These calculated values have been blurred a little, so none is exact

| formula | space group | case | method | remark | result |
|---|---|---|---|---|---|
| wurtzite GaN | - | F_N–In_Ga | approximate HSE | - | E_bind (positive if bound) for EF at midgap 0.05 eV |
| monoclinic HfO2 | P21/c | C on O's site next to La on Hf's site | approximate HSE | - | E_bind (positive if bound) for C_O^{•••} + La_Hf′ → (C_O–La_Hf)^{••} 1.36 eV |
| theta-Al2O3 | - | Ga_Al–Vac_O | approximate HSE | - | E_bind (positive if bound) for neutral defects 0.98 eV |
| 4H-SiC | P63mc | P on Si's site next to a vacancy of C | approximate HSE | - | trap depth Ec − Et (0/-) 0.69 eV |
| BN | P63/mmc | Ca migration by the interstitial mechanism, hexagonal, charge +2 | approximate HSE | - | migration energy in the (0 0 1) plane 0.95 eV |
| c-In2O3 | - | N_O–F_i | approximate HSE | N_O–F_i(+3) can rearrange into a lower defect; N_O–F_i(+3) is lower with its parts further apart; N_O–F_i(+1) can rearrange into a lower defect; the host may rearrange around N_O–F_i(+1); N_O–F_i can rearrange into a lower defect | trap level Et − Ev (3+/+) 1.28 eV |
| monoclinic ZrO2 | No. 14 | Nb_Zr–Sc_Zr | approximate HSE | - | E_bind (positive if bound) for Nb_Zr^{•} + Sc_Zr′ → (Nb_Zr–Sc_Zr)^{×} 0.28 eV |
| zinc-blende BAs | No. 216 | ruthenium interstitial migration, neutral charge state, unpaired electrons: 2 | approximate r²SCAN | - | Em (3D) 1.67 eV |
| zinc-blende GaP | No. 216 | Vac_Ga-mediated Sc_Ga diffusion, 3- charge state | approximate HSE | - | Em (3D) 2.64 eV |
| zinc-blende ZnS | F-43m | Ag on Zn's site next to Cl on S's site | approximate HSE | - | trap level Et − Ev (+/0) 0.43 eV |
| cubic Y2O3 | No. 206 | Al_Y–Si_Y | approximate HSE | - | E_bind (positive if bound) for Al_Y^{•} + Si_Y^{•} → (Al_Y–Si_Y)^{••} 0.56 eV |
| wurtzite AlN | No. 186 | O_N–N_i | approximate HSE | O_N–N_i(+3) is lower with its parts further apart; the host may rearrange around O_N–N_i(+3); O_N–N_i(+2) is lower with its parts further apart; the host may rearrange around O_N–N_i(+2) | trap level Et − Ev (3+/2+) -0.05 eV |